Output of a DFT surrogate for materials that may not exist (not simulated directly)

P-3m1 CaCd2Sb2(0001) on R-3c CaCO3(0001) by ML-r2SCAN+rVV10 with HSE06 band edges -> valence-band offset (film minus the substrate) 3.84 eV
Ti₃B₄ (001)/As₂O₅ (101) junction by ML-r2SCAN+rVV10 (remark: this method failed a lab check) -> work of separation per unit area 4.70 J/m²
In₄P₂O₉ (Pbam) by ML-r²SCAN -> isotopically pure average lattice thermal conductivity at 300 K (r2SCAN, BTE) 1.90 W/m·K
Lu₄Rh₇As₆ (Im-3m) by ML-r²SCAN -> E_form -1.06 eV per atom
Rb₆CaNi₆Pt₃S₁₅ (Cm) by ML-r2SCAN+rVV10 -> isotopically pure average lattice thermal conductivity at 300 K (r2SCAN, BTE) 1.14 W/m·K
Ti5CuSb2 (I4/mcm), (001) surface by ML-r2SCAN+rVV10 -> work function φ 3.71 eV
BaAg₂Au₉ (P6₃/mmc) by ML-r²SCAN -> E_form -0.24 eV per atom
Rb₃ZrTe₅As₃S₆ (P1) by ML-r²SCAN -> G 5.4 GPa
CdS0.4375Se0.5625/In0.375Ga0.625As0.9375P0.0625 on GaAs(110) by ML-HSE06+SOC (remark: this method failed a lab check) -> valence-band offset (first layer minus the second layer) -0.95 eV
YPt4Cu6Au2 (Immm) by ML-r²SCAN -> E_form -0.35 eV per atom
Zr₆₈Ta₁₅B₁₇ glass (at.%) by ML-r²SCAN (remark: a learned potential made the glass) -> density ρ 7.71 g/cm³
CdIn2Te4 (R-3m) by ML-r²SCAN (remark: without LO-TO splitting) -> top zone-centre optical mode 182 cm^-1
crystalline NbN electrode on SiO₂ by ML-r²SCAN (remark: a learned potential made the glass; this method failed a lab check) -> metal gate effective work function 3.53 eV
LaYPd₂ (P2₁/m) by ML-r²SCAN -> average linear thermal expansivity at T = 300 K 11.4 ×10⁻⁶ K⁻¹
magnesium aluminate (Cmcm), substitutional Sb on the Al site (SbAl) by ML-HSE (remark: further charges may be stable) -> charge-state transition level (0/+1) referenced to the VBM 3.69 eV
calcium pyrotantalate (C2/m), substitutional N on the O site (NO) by ML-HSE (remark: further charges may be stable) -> charge-state transition level (-1/0) referenced to the VBM 2.33 eV
InTaCl₃ (R-3), (10-10) facet by ML-r²SCAN -> E_vac − E_VBM 4.29 eV
Ba₃HgCo₂O₆ (C2), for T = 300 K by ML-r2SCAN+U -> κL (isotopically pure) 1.29 W/m·K
monolayer MoSe2 on CoSi2(110) by ML-r2SCAN+rVV10 -> unrelaxed W_sep 0.66 J/m²
amorphous (Al₂O₃)₀.₄₇(Ta₂O₅)₀.₃₆(P₂O₅)₀.₁₇ by ML-r2SCAN+rVV10 (remark: a learned potential made the glass) -> formation energy E_f -2.99 eV per atom
TiBa3P4 (I-42m) by ML-HSE -> optical permittivity ε_opt 8.6
CaSc₂Zr₁₀C₈O₈ (R-3m) by ML-r²SCAN -> bulk elastic modulus 140 GPa
MgZrTiNb₂Sn (P2/c), (12-1) facet by ML-r²SCAN -> work function φ 4.10 eV
BTO (C222₁), H interstitial (Hᵢ) by ML-HSE (remark: further charges may be stable) -> charge-state transition level (0/+1) referenced to the VBM 3.51 eV